Machine-learning estimates, not calculations

ML-predicted hybrid DFT (HSE06) gives a Ga–In defect pair (Ga_Al–In_Al) in θ-Al2O3 a binding energy (positive if they attract) (Ga_Al(0) + In_Al(+1) → Ga_Al–In_Al(+1)) of 0.01 eV.
ML-DFT (r2SCAN) gives Zr migration by the interstitial mechanism in BeO [P63mc] (wurtzite, charge 0) a migration barrier of 1.8 eV.
estimated hybrid DFT (HSE06) predicts that P on Si's site next to interstitial N in α-quartz SiO2 [P3221] has a binding energy (positive if they attract) (P_Si(+1) + N_i(-1) → P_Si–N_i(0)) of 2.11 eV.
ML-predicted hybrid DFT (HSE06) predicts that a Sc–Sr defect pair (Sc_B–Sr_B) in cubic BAs (remark: shallow levels aren't counted) has a transition level below conduction band (+1/0) of 1.2 eV.
surrogate hybrid DFT (HSE06) gives Mg on C's site next to interstitial Li in C [Fd-3m] a binding energy (positive if they attract) (Mg_C(-2) + Li_i(+1) → Mg_C–Li_i(-1)) of 4.25 eV.
surrogate hybrid DFT (HSE06) predicts that an Y–O defect pair (Y_Hf–O_i) in orthorhombic HfO2 [Pca21] has a binding energy (positive if they attract) (Y_Hf(-1) + O_i(0) → Y_Hf–O_i(-1)) of 0.3 eV.
estimated hybrid DFT (HSE06) gives an O–Sb defect pair (O_N–Sb_Al) in w-AlN (remark: shallow levels aren't counted) a transition level above valence band (+3/+1) of 2.19 eV.
estimated hybrid DFT (HSE06) predicts that an Al–Cu defect pair (Al_Hf–Cu_i) in monoclinic HfZrO4 [Pc] (ordered arrangement of the alloy atoms) (remark: shallow levels aren't counted) has a transition level above valence band (+2/+1) of 0.82 eV.
ML-predicted hybrid DFT (HSE06) predicts that B_i migration in rutile GeO2 [P42/mnm] (1- charge state) has a migration barrier of 1.59 eV.
ML-hybrid DFT (HSE06) predicts that C on B's site next to F on N's site in h-BN [P63/mmc] (remark: shallow levels aren't counted) has a transition level above valence band (+3/+2) of 0.72 eV.
ML-hybrid DFT (HSE06) gives a Ca–Ge defect pair (Ca_Ti–Ge_Ti) in anatase TiO2 [I41/amd] a binding energy (positive if they attract) (between neutral defects) of 0.33 eV.
ML-hybrid DFT (HSE06) gives a F–Cu defect pair (F_O–Cu_i) in monoclinic ZrO2 [P21/c] a binding energy (positive if they attract) (F_O(0) + Cu_i(-1) → F_O–Cu_i(-1)) of 0.46 eV.
ML-predicted hybrid DFT (HSE06) gives a Si–Cu defect pair (Si_Ga–Cu_i) in beta-Ga2O3 (remark: shallow levels aren't counted) a transition level above valence band (+2/0) of 3.7 eV.
estimated hybrid DFT (HSE06) gives Ge on C's site next to interstitial F in 4H-SiC [P63mc] a binding energy (positive if they attract) (Ge_C(0) + F_i(-1) → Ge_C–F_i(-1)) of 0.24 eV.
estimated hybrid DFT (HSE06) gives Pt migration by the vacancy mechanism in Si [Fd-3m] (diamond-cubic, on Si's site, paired with a vacancy of Si, charge -1) a migration barrier of 1.42 eV.
surrogate hybrid DFT (HSE06) gives a C–O defect pair (C_O–O_i) in cubic Y2O3 (remark: shallow levels aren't counted) a transition level above valence band (+4/+2) of 2.19 eV.
ML-hybrid DFT (HSE06) gives a F–Ti defect pair (F_N–Ti_Ga) in wurtzite GaN [P63mc] a binding energy (positive if they attract) (F_N(+2) + Ti_Ga(0) → F_N–Ti_Ga(+2)) of 0.3 eV.
ML-predicted DFT (r2SCAN) predicts that Mn migration by the interstitial mechanism in SnO [P4/nmm] (tetragonal, charge +1) has a migration barrier of 0.55 eV.
estimated hybrid DFT (HSE06) predicts that a Re–Y defect pair (Re_Ga–Y_Ga) in zincblende GaP has a binding energy (positive if they attract) (Re_Ga(+1) + Y_Ga(0) → Re_Ga–Y_Ga(+1)) of 0.18 eV.
ML-estimated hybrid DFT (HSE06) gives O on N's site next to interstitial Be in beta-Si3N4 [P63/m] a binding energy (positive if they attract) (O_N(-1) + Be_i(0) → O_N–Be_i(-1)) of 1.81 eV.
ML-DFT (r2SCAN) gives V_Mo-mediated S_Mo diffusion in bcc Mo [Im-3m] a migration barrier of 1.42 eV.
ML-predicted hybrid DFT (HSE06) gives V_La-mediated Ba_La diffusion in hexagonal La2O3 [P-3m1] (4- charge state) a migration barrier of 1.85 eV.
ML-estimated hybrid DFT (HSE06) gives a Sc–H defect pair (Sc_Mg–H_i) in cubic MgO [Fm-3m] a binding energy (positive if they attract) (between neutral defects) of 3.23 eV.
ML-estimated hybrid DFT (HSE06) gives a P–Sc defect pair (P_Al–Sc_Al) in rhombohedral LaAlO3 [R-3c] a binding energy (positive if they attract) (Fermi level at the conduction band's bottom) of 0.19 eV.
estimated hybrid DFT (HSE06) predicts that a Cu–Fe defect pair (Cu_i–Fe_i) in c-In2O3 (remark: shallow levels aren't counted) has a transition level above valence band (+3/+2) of 1.53 eV.
ML-DFT (r2SCAN) predicts that Hf_i migration in zincblende CdTe [F-43m] (2+ charge state) has a migration barrier of 1.18 eV.
estimated hybrid DFT (HSE06) predicts that an As–Ga defect pair (As_In–Ga_In) in zincblende InP [F-43m] has a binding energy (positive if they attract) (between neutral defects) of 0.05 eV.
ML-estimated hybrid DFT (HSE06) gives Br on F's site next to interstitial C in CaF2 [Fm-3m] (remark: shallow levels aren't counted) a transition level above valence band (+5/+4) of 0.09 eV.
ML-hybrid DFT (HSE06) predicts that V_S-mediated N_S diffusion in zincblende ZnS [F-43m] (1+ charge state) has a migration barrier of 1.99 eV.
estimated hybrid DFT (HSE06) predicts that a Cd–Sc defect pair (Cd_Si–Sc_Si) in hafnon (HfSiO4) has a binding energy (positive if they attract) (between neutral defects) of 0.59 eV.
ML-estimated hybrid DFT (HSE06) gives Au on Ge's site next to interstitial C in diamond-cubic Ge [Fd-3m] (remark: shallow levels aren't counted) a transition level above valence band (0/-1) of 0.25 eV.
ML-predicted hybrid DFT (HSE06) gives an As–Zr defect pair (As_Ga–Zr_Ga) in ZB GaAs (remark: shallow levels aren't counted) a transition level above valence band (+3/+2) of 0.15 eV.